These calculated values have been blurred a little, so none is exact

approximate HSE06 predicts that the N_O-Ta_Hf pair in HfO2 in Pca21 (remark: some electrons of N_O–Ta_Hf(-5) may be the host's own; N_O–Ta_Hf(-5) may not be converged; some electrons of Ta_Hf(-4) may be the host's own) has a binding energy (positive if they attract) (N_O(-1) + Ta_Hf(-4) → N_O–Ta_Hf(-5)) of -0.71 eV. approximate HSE06 predicts that a complex of As on the Si sublattice and a single O interstitial at nearest-neighbour separation in 4H-SiC has a binding energy at E_F = mid-gap of 0.3 eV.